Estimates from a network trained on simulations for real and hypothetical materials (not simulated directly):

With ML-r2SCAN+U, we obtain for stannous metaphosphate (space group #15) (at 300 K) an isotope-pure lattice thermal conductivity (LTC) of 1.4 W m⁻¹ K⁻¹.
With ML-DD-RSH-CAM, we obtain for an antimony vacancy defect (VSb) in Ba2 Hg1 Sb2 (space group #36) (remark: further charges may be stable) an ε(+/0) − E_v of 0.6 eV.
With ML-r2SCAN, we obtain for a-Si₂₇.₈Nb₇O₄₉.₆N₁₅.₇ (remark: a learned potential made the glass) a zero-frequency dielectric constant of 7.0.
Calculations on the (010) surface of LaPd5Ga2 (space group Immm) with ML-r2SCAN+rVV10 yield an electron work function of 4.1 eV.
Calculations on the Ba₀.₅Ca₀.₅Zr₀.₇₅Sn₀.₂₅O₃/SrSn₀.₂₅Ti₀.₇₅O₃ interface, (001) orientation, at the in-plane lattice constant of Y₀.₅Bi₀.₅Sc₀.₂₅Lu₀.₇₅O₃ with an ML model of a dielectric-dependent hybrid + SOC (remark: this method failed a lab check) yield a valence band offset ΔE_v (positive if lower in SrSn₀.₂₅Ti₀.₇₅O₃) of -0.7 eV.
Calculations on B4 Ti3 Tl2 (space group #164) with ML-HSE06 yield a predicted energy gap of 0.0 eV.
Calculations on the Zn₀.₆₈₇₅Cd₀.₃₁₂₅S/silicon interface, (001) orientation, at the in-plane lattice constant of Si with ML-HSE06 + SOC (remark: this method failed a lab check) yield a valence band offset ΔE_v (positive if lower in Si) of -1.2 eV.
Calculations on F-43m ZnSe(110) on Fd-3m C(110) with ML-r2SCAN+rVV10 with HSE06 band edges yield a valence band offset ΔE_v (positive if lower in C) of -0.3 eV.
Calculations on Ag1 Hg1 La1 Mg1 O4 (space group #13) with ML-r2SCAN yield a predicted energy gap of 2.3 eV.
With ML-r2SCAN, we obtain for a-As-Ga-Se (30 at.% Ga and 24 at.% Se, balance As) (remark: a learned potential made the glass) a zero-frequency dielectric constant of 15.
With ML-r2SCAN, we obtain for the (11-20) face of Ga1 Ge1 O7 Tl3 (space group #149) an ionization potential (IP) of 6.0 eV.
Calculations on Vac_Sr migration in O12 Sb4 Sr1 Tl2 (space group #148) (ion charge: 1, path: the easiest) with ML-HSE06 on a learned potential's paths yield a migration barrier E_m of 2.5 eV.